# Predictions of a model fitted to DFT (not first-principles results)

The (101) surface of AsTeF (Pnma) was studied in ML-r²SCAN+rVV10, where its surface formation energy equals 0.2 J/m2.

CsRbPdP$_2$(10$\bar{1}$) surface (P$\bar{1}$) was studied in ML-DFT-PBEsol, where its surface formation energy equals 0.2 J/m2.

PbBi$_2$O$_4$(110) surface (C2) was studied in ML-DFT-r2SCAN, where its surface formation energy equals 0.2 J/m2.

Within ML-DFT-r2SCAN, Y$_4$AlSeS$_2$(001) surface (P2/m) is found to have a surface formation energy of 1.0 J/m2.